non-crystalline Si₀.₂₆Sb₀.₀₃Se₀.₇₁
functional: ML-HSE06
remark: a learned potential made the glass
predicted gap without tail states: 2.73 eV